Surrogate-model predictions

| Crystal | Method | Remark | Work of interfacial separation [J m-2] |
|---|---|---|---|
| AgAlO2(10-10) (P63/mmc) on SiGe(110) (F-43m) | ML-estimated r2SCAN+rVV10 | - | 1.08 |
| ZnS(0001)A (P63mc) on K2O(111) (Fm-3m) | ML-estimated r2SCAN+rVV10 | - | 0.36 |
| WSi2(001) (I4/mmm) on AuI(001) (P42/ncm) | ML-estimated r2SCAN+rVV10 | this method failed a lab check: work of separation | 0.55 |
| Pd3S(111) (Cmcm) on NbRu(111) (P4/mmm) | ML-estimated r2SCAN+rVV10 | - | 4.3 |
| SrMg2Bi2(10-11) (P-3m1) on CaCO3(0001) (R-3c) | ML-estimated r2SCAN+rVV10 | - | 0.66 |
| FeNi(100) (P4/mmm) on Cs(110) (Im-3m) | ML-estimated r2SCAN+rVV10 | - | 0.95 |
| I4/mmm SrGa4(112) on I-42m Cu2CdSnTe4(001) | ML-estimated r2SCAN+rVV10 | this method failed a lab check: work of separation | 0.94 |
| 4H SiC(0001)B on Cs2GeF6(111) (Fm-3m) | ML-estimated r2SCAN+rVV10 | - | 0.78 |
| TaN(10-10) (P-6m2) on Cu2ZnSnSe4(100) (I-4) | ML-estimated r2SCAN+rVV10 | this method failed a lab check: work of separation | 1.03 |
| TaS2(0001) (P63/mmc) on NbPd3(001) (I4/mmm) | ML-estimated r2SCAN+rVV10 | - | 2.46 |
| Ta(110) (Im-3m) on CdCl2(0001) (R-3m) | ML-estimated r2SCAN+rVV10 | this method failed a lab check: work of separation | 1.53 |
| CuAu(110) (P4/mmm) on K2SnCl6(110) (Fm-3m) | ML-estimated r2SCAN+rVV10 | this method failed a lab check: work of separation | 0.38 |